formula	method	density [g cm⁻³]
a-Sb0.5S0.42Te0.08	an ML model of a learned potential	4.75
amorphous germanium aluminum oxynitride (Ge0.89Al0.11O1.184N0.507)	an ML model of a learned potential	3.71
amorphous Si84La10Sc6 oxide	an ML model of a learned potential	2.66
a-Si0.69Mg0.31O1.69	an ML model of a learned potential	2.40